Surrogate-model predictions

GaN, substitutional zirconium impurity at the gallium site next to the vanadium interstitial by ML-predicted HSE06 (remark: shallow levels aren't counted) -> (2+/+) charge transition level above the VBM 2.3 eV